Estimated by a model fitted to DFT

Within ML-predicted r2SCAN+rVV10, Fm-3m scandium dodecaboride (110)/Pca21 zirconia(110) (remark: this method failed a lab check: work of separation) is found to have a work of separation of 2.89 J/m².